triclinic Bi₄TlB₆Se₃N₁₁ in #2 was studied in ML-r2SCAN, where its cohesive energy of the solid equals 4.99 eV per atom.
Within ML-r2SCAN, rhombohedral Ag₂Nb₆BAs in #148 is found to have a cohesive energy of the solid of 5.53 eV per atom.
Within ML-r²SCAN+rVV10, tetragonal Ag₈V in #139 is found to have a cohesive energy of the solid of 3.21 eV per atom.
triclinic ScYAs₂Se₆ in #1 was studied in ML-r²SCAN+rVV10, where its cohesive energy of the solid equals 4.15 eV per atom.